# ML estimates for real and hypothetical materials (not simulated directly)

GeNb2O6 (P-1) by ML-r2SCAN+U (remark: without LO-TO splitting) → highest optical phonon frequency at Γ 898 cm^-1
PuCrSi2S6 (P21/c, monoclinic) by ML-r2SCAN meta-GGA → hole effective mass mh* 9.4 m_0